Surrogate-model predictions

the cubic TaN(100)/Ba2ZnSb2(010) interface was studied in estimated r2SCAN+rVV10 (remark: this method failed a lab check: work of separation), where its interfacial work of separation equals 1.02 J/m^2. the Co2Si(001)/Fe3O4(100) interface was studied in estimated r2SCAN+rVV10, where its interfacial work of separation equals 2.54 J/m^2. the Ni3S2(10-11)/Ir3Si4(100) interface was studied in estimated r2SCAN+rVV10, where its interfacial work of separation equals 2.05 J/m^2. Within estimated r2SCAN+rVV10, the BaHCl(001)/ZnRh2O4(100) interface is found to have an interfacial work of separation of 1.1 J/m^2. Within estimated r2SCAN+rVV10, Im-3m Cr(110) on I4/mmm Bi2O2Te(103) (remark: this method failed a lab check: work of separation) is found to have an interfacial work of separation of 2.5 J/m^2. Within estimated r2SCAN+rVV10, Fm-3m NbN(100) on Pa-3 PdSb2(110) is found to have an interfacial work of separation of 1.52 J/m^2. P63/mmc Cr2AlC(0001) on Pbcm PbO(100) was studied in estimated r2SCAN+rVV10 (remark: this method failed a lab check: work of separation), where its interfacial work of separation equals 1.12 J/m^2. Within estimated r2SCAN+rVV10, the ZrB2(10-11)/Cu3Au(111) interface is found to have an interfacial work of separation of 3.21 J/m^2. the Mg(0001)/Ti5Se4(110) interface was studied in estimated r2SCAN+rVV10, where its interfacial work of separation equals 0.82 J/m^2. Within estimated r2SCAN+rVV10, the PdTe2(0001)/VN(100) interface is found to have an interfacial work of separation of 0.95 J/m^2. Within estimated r2SCAN+rVV10, the Na(110)/Cr3C2(100) interface is found to have an interfacial work of separation of 1.39 J/m^2. the MoGe2(001)/PrMg2(111) interface was studied in estimated r2SCAN+rVV10, where its interfacial work of separation equals 2.74 J/m^2. the TiN(100)/Co2FeAl(100) interface was studied in estimated r2SCAN+rVV10, where its interfacial work of separation equals 2.71 J/m^2. the Ta2C(0001)/Co2Si(001) interface was studied in estimated r2SCAN+rVV10, where its interfacial work of separation equals 4.95 J/m^2. Pmmn Cu3Al(001) on P-3m1 Sc2C(01-11) was studied in estimated r2SCAN+rVV10, where its interfacial work of separation equals 2.56 J/m^2. the LaSn3(110)/ZnF2(110) interface was studied in estimated r2SCAN+rVV10 (remark: this method failed a lab check: work of separation), where its interfacial work of separation equals 1.27 J/m^2. the Ta5Si3(110)/InBi(001) interface was studied in estimated r2SCAN+rVV10, where its interfacial work of separation equals 2.17 J/m^2. R-3m Sr2NI(0001) on P-3m1 La2O3(0001) was studied in estimated r2SCAN+rVV10, where its interfacial work of separation equals 0.25 J/m^2. the FeRh(110)/Mo(111) interface was studied in estimated r2SCAN+rVV10, where its interfacial work of separation equals 4.14 J/m^2. Within estimated r2SCAN+rVV10, the hexagonal Co(10-10)/CoPt(100) interface is found to have an interfacial work of separation of 3.84 J/m^2. Pnma LaRhO3(001) on Pnnm FeAs2(010) was studied in estimated r2SCAN+rVV10, where its interfacial work of separation equals 1.62 J/m^2. the RbNdO2(0001)/Bi2Te2S(0001) interface was studied in estimated r2SCAN+rVV10, where its interfacial work of separation equals 0.36 J/m^2. Within estimated r2SCAN+rVV10, the cubic TaN(100)/Pd3B(001) interface is found to have an interfacial work of separation of 2.8 J/m^2. the cubic LaAlO3(100)/CoAsS(010) interface was studied in estimated r2SCAN+rVV10, where its interfacial work of separation equals 1.2 J/m^2.